# Surrogate-model predictions for real and hypothetical materials (not simulated directly)

With ML-r²SCAN, we obtain for the Cr$_3$Ge (110) surface (space group Pm$\bar{3}$n, no. 223) a surface energy σ of 1.76 J/m^2. With ML-r²SCAN, we obtain for NiPt4Al (space group Cmmm) a formation energy from the elements of -0.52 eV per atom. With ML-r²SCAN, we obtain for the (001) surface of CuTa2Y4 (space group Cmcm) a vacuum work function of 3.11 eV. Calculations on the Fm$\bar{3}$m RbF (100)/Cmce Ba$_5$Sb$_4$ (100) interface with ML-r²SCAN+rVV10 (remark: this method failed a lab check) yield an ideal work of separation of 0.31 J/m^2. Calculations on TbCuGeH$_2$ (space group P6$_3$/mmc, no. 194) with ML-PBEsol yield a shear modulus of elasticity of 76 GPa. Calculations on monolayer PtTe2 on PdBi2 with ML-r²SCAN+rVV10 yield an unrelaxed W$_{sep}$ of 0.46 J/m^2. Calculations on the I$\bar{4}$2d CdSnP$_2$ (101)/Fd$\bar{3}$m C (100) heterojunction with ML-r²SCAN+rVV10 with HSE06 band edges yield a valence band offset (film relative to the substrate) of 0.56 eV. With ML-r²SCAN, we obtain for the dilute limit of Ag doping in bcc molybdenum a solution energy relative to the elemental solute of 1.98 eV. Calculations on Ga$_3$Zr$_8$Si$_5$Te$_8$ (space group Pm, no. 6) with ML-PBEsol yield a formation energy from the elements of -0.80 eV per atom. Calculations on the WGe$_2$/Si (100) contact with ML-r²SCAN with HSE06 band edges (remark: this method failed a lab check) yield a Schottky barrier height for electrons of 0.52 eV. Calculations on the R$\bar{3}$m CdCN$_2$ (11$\bar{2}$0)/P$\bar{3}$m1 BaMg$_2$Sb$_2$ (0001) heterojunction with ML-r²SCAN+rVV10 with HSE06 band edges yield a valence band offset (film relative to the substrate) of -1.67 eV. With ML-r²SCAN+rVV10, we obtain for the Rh (111)/Si-terminated A15-type Mo$_3$Si (110) interface (remark: this method failed a lab check) an ideal work of separation of 4.59 J/m^2. Calculations on the (001) surface of HfZrO4 (space group P4/n) with ML-r²SCAN yield a surface energy σ of 1.33 J/m^2. Calculations on an In substitutional on Si in zircon-type hafnium(IV) silicate with ML-PBE0 (remark: further charges may be stable) yield an E(0/−1) - E$_{VBM}$ of 1.25 eV. Calculations on Ba3MgGeBi2Pd12 (space group Amm2) with ML-r²SCAN yield a B$_0$ of 84 GPa. Calculations on β-Al$_{1.25}$In$_{0.25}$Ga$_{0.5}$O$_3$/β-Al$_{1.5}$In$_{0.5}$O$_3$, ($\bar{2}$01) orientation, at the in-plane lattice constant of β-Ga$_2$O$_3$ with an ML model of a dielectric-dependent hybrid + SOC (remark: this method failed a lab check) yield a conduction band offset (second layer relative to the first layer) of 0.24 eV.